Learned estimates of DFT results.

We ran ML-r2SCAN+rVV10 on a Sb (01-12) contact to monolayer MoSSe (S side down) and found that its unrelaxed separation energy per unit area is 0.37 J/m². When monolayer Bi2Se3 on graphite is calculated with ML-r2SCAN+rVV10, the unrelaxed separation energy per unit area is 0.27 J/m². We ran ML-r2SCAN+rVV10 on a TaSe2 contact to monolayer ZrSe2 and found that its unrelaxed separation energy per unit area is 0.26 J/m². We ran ML-r2SCAN+rVV10 on a Cr (110) contact to monolayer phosphorene and found that its unrelaxed separation energy per unit area is 5.05 J/m². We ran ML-r2SCAN+rVV10 on a Ga (010) contact to monolayer ZrNCl and found that its unrelaxed separation energy per unit area is 0.19 J/m². When a ZrTe2 contact to monolayer MoSe2 is calculated with ML-r2SCAN+rVV10, the unrelaxed separation energy per unit area is 0.27 J/m². When a RhTe2 contact to monolayer GaTe is calculated with ML-r2SCAN+rVV10, the unrelaxed separation energy per unit area is 0.28 J/m². We ran ML-r2SCAN+rVV10 on monolayer MoSe2 on Ir(111) and found that its unrelaxed separation energy per unit area is 1.24 J/m². We ran ML-r2SCAN+rVV10 on a Pd (100) contact to monolayer PdSe2 and found that its unrelaxed separation energy per unit area is 1.92 J/m². When monolayer SnSe2 on TaS2 is calculated with ML-r2SCAN+rVV10, the unrelaxed separation energy per unit area is 0.25 J/m². When a Sn (100) contact to monolayer BiOBr is calculated with ML-r2SCAN+rVV10, the unrelaxed separation energy per unit area is 0.28 J/m². We ran ML-r2SCAN+rVV10 on a NiTe2 contact to monolayer BiOBr and found that its unrelaxed separation energy per unit area is 0.24 J/m². We ran ML-r2SCAN+rVV10 on monolayer BiOCl on Ni(100) and found that its unrelaxed separation energy per unit area is 0.72 J/m². We ran ML-r2SCAN+rVV10 on a NiSi2 (111) contact to monolayer α-In2Se3 (octahedral In down) and found that its unrelaxed separation energy per unit area is 0.80 J/m². When a Ni (100) contact to monolayer BiOI is calculated with ML-r2SCAN+rVV10, the unrelaxed separation energy per unit area is 0.87 J/m². When monolayer WSi2N4 on Co(0001) is calculated with ML-r2SCAN+rVV10, the unrelaxed separation energy per unit area is 0.47 J/m².